# Properties predicted by machine learning for real and hypothetical materials

Compound	Space group	Functional	Electronic DOS g(E_F) [per eV per atom]
CoGaIrSr₃Zn	Cmmm, #65	ML-r2SCAN+rVV10	0.480